Within ML-DFT (r2SCAN), Mg3Ni2Ag (#123) is found to have a mean interband ε2 from 800 to 2500 nm of 31.5.

Ni8GaAl2 (#12) was studied in ML-DFT (r2SCAN), where its mean interband ε2 from 800 to 2500 nm equals 41.8.

Ag3Ir2Pd3Rh (Cm) was studied in ML-DFT (r2SCAN), where its mean interband ε2 from 800 to 2500 nm equals 72.0.

Within ML-DFT (r2SCAN), Ti4MoRh3 (I4/mmm) is found to have a mean interband ε2 from 800 to 2500 nm of 39.5.

YGa4Ru5 (#123) was studied in ML-DFT (r2SCAN), where its mean interband ε2 from 800 to 2500 nm equals 24.0.

Within ML-DFT (r2SCAN), Sn2Ir7P4 (#31) is found to have a mean interband ε2 from 800 to 2500 nm of 26.7.

Ir3PtCu12 (#160) was studied in ML-DFT (r2SCAN), where its mean interband ε2 from 800 to 2500 nm equals 52.3.

Within ML-DFT (r2SCAN), Ba2Pd6GaSn (#12) is found to have a mean interband ε2 from 800 to 2500 nm of 23.1.

Within ML-DFT (r2SCAN), SrPd3In2 (P6/mmm) is found to have a mean interband ε2 from 800 to 2500 nm of 30.5.

Within ML-DFT (r2SCAN), OCu3 (P4/nmm) is found to have a mean interband ε2 from 800 to 2500 nm of 12.6.

Sc5Ge5Ti2 (C2/m) was studied in ML-DFT (r2SCAN), where its mean interband ε2 from 800 to 2500 nm equals 29.1.

Within ML-DFT (r2SCAN), LaTiRh (#129) is found to have a mean interband ε2 from 800 to 2500 nm of 25.5.

Ta4Nb6B5 (#47) was studied in ML-DFT (r2SCAN), where its mean interband ε2 from 800 to 2500 nm equals 38.3.

Within ML-r2SCAN+rVV10, Ba4Al7In21As29 (F-43m) is found to have a mean interband ε2 from 800 to 2500 nm of 2.7.

TaSb2 (Cm) was studied in ML-DFT (r2SCAN), where its mean interband ε2 from 800 to 2500 nm equals 21.5.

Within ML-DFT (r2SCAN), Ca2Ag4Zn3Ga (#115) is found to have a mean interband ε2 from 800 to 2500 nm of 46.4.

Within ML-DFT (r2SCAN), Ba2Ag3In (Cm) is found to have a mean interband ε2 from 800 to 2500 nm of 36.1.

Al4Co3 (#139) was studied in ML-DFT (r2SCAN), where its mean interband ε2 from 800 to 2500 nm equals 18.9.

W3AlN (#221) was studied in ML-DFT (r2SCAN), where its mean interband ε2 from 800 to 2500 nm equals 36.9.

Within ML-DFT (r2SCAN), Y2ZrRhPt2Cu3 (#38) is found to have a mean interband ε2 from 800 to 2500 nm of 38.2.

Y2Ag5Sn5 (#47) was studied in ML-DFT (r2SCAN), where its mean interband ε2 from 800 to 2500 nm equals 46.8.

Sc2Co2CuIr (#12) was studied in ML-DFT (r2SCAN), where its mean interband ε2 from 800 to 2500 nm equals 44.3.

Sr4K2O (#139) was studied in ML-DFT (r2SCAN), where its mean interband ε2 from 800 to 2500 nm equals 16.3.

Na6Li9Mg5 (#225) was studied in ML-DFT (r2SCAN), where its mean interband ε2 from 800 to 2500 nm equals 18.4.